Calculated results with some random noise added

{"compound": "4H-SiC", "space_group": "P63mc", "system": "Sc on Si's site next to interstitial O", "method": "approximate HSE06", "(0/-1) acceptor level above the valence band [eV]": 0.3}
{"compound": "zinc-blende GaAs", "system": "nearest-neighbor Cu_Ga–S_As pair", "method": "approximate HSE06", "association energy (> 0 is attractive) for neutral defects [eV]": 1.7}
{"compound": "alpha-quartz GeO2", "space_group": "P3121", "system": "nearest-neighbor V_O–V_O pair", "method": "approximate HSE06", "remark": "v_O–v_O(+4) may not be converged", "association energy (> 0 is attractive) for V_O^{+2} + V_O^{+2} ⇌ (V_O–V_O)^{+4} [eV]": 0.02}
{"compound": "monoclinic HfZrO4", "space_group": "Pc", "system": "nearest-neighbor Al_Zr–Ta_Hf pair, ordered mixed crystal", "method": "approximate HSE06", "(0/-1) acceptor level above the valence band [eV]": 4.69}